Estimated by a model fitted to DFT

compound, functional, work of separation [J m-2]
YIr2 (100) [Fd-3m]/Pd3Sn (100) [Pm-3m] junction, ML-predicted r2SCAN+rVV10, 3.44
BaTiO3 (100) [P4mm]/Cu3NbS4 (100) [P-43m] junction, ML-predicted r2SCAN+rVV10, 1.03